# Learned estimates of DFT results (not calculations)

When the (213) tetragonal AgInSe2 surface (I-42d) is calculated with ML-r2SCAN+rVV10, the ionization potential (IP) is 5.73 eV.
We ran ML-r2SCAN on trigonal Sr8Cr7O24 (P3m1) and found that its incompressibility is 105 GPa.
When an amorphous SiO2/HfO2 gate stack with 50% Mo–50% Y oxide dipole layer is calculated with ML-r2SCAN (remark: a learned potential made the glass; this method failed a lab check; the HfO2 is largely crystalline), the threshold voltage shift ΔVth is -0.257 V.
We ran ML-r2SCAN with HSE06's shift on melt-quenched amorphous Ta22.8Hf4.5Y2.7O70 (remark: a learned potential made the glass; this method failed a lab check) and found that its predicted Tauc band gap is 4.74 eV.
We ran ML-r2SCAN with HSE06 band edges on Cl on O's site in CaNb2O4 (Pbcm) (remark: further charges may be stable) and found that its (0/1−) acceptor level above the valence band is 1.03 eV.
We ran ML-HSE06 with spin-orbit coupling where it matters, over all directions on tetragonal Ba2MgSi2O7 (carriers: electrons) and found that its effective mass of electrons is 0.46 m_e.
When InP/In0.4375Al0.0625Ga0.5As grown on InP(001) is calculated with ML-HSE06 with spin–orbit coupling (remark: this method failed a lab check), the ΔEc (In0.4375Al0.0625Ga0.5As relative to InP) is -0.21 eV.
We ran ML-HSE06 with spin–orbit coupling on GaAs1−xSbx (x = 0.4375)/AlxGa1−xAs (x = 0.8125) grown on Al0.0625Ga0.9375As(110) (remark: this method failed a lab check) and found that its ΔEv (GaAs0.5625Sb0.4375 relative to Al0.8125Ga0.1875As) is 1.11 eV.
When NaTa3O8 (Ibam) is calculated with ML-r2SCAN, the predicted bandgap is 3.37 eV.
When tetragonal LaCaFe (P4/nmm) is calculated with ML-r2SCAN+D4, the incompressibility is 26.4 GPa.
We ran ML-r2SCAN+rVV10 on melt-quenched amorphous Si32.2Mg4.4O52.6N10.8 (remark: a learned potential made the glass) and found that its formation energy is -2.58 eV per atom.
We ran ML-r2SCAN on Sc9Mn3Si12Mo8 (Pnnm) and found that its modulus of elasticity in shear is 98 GPa.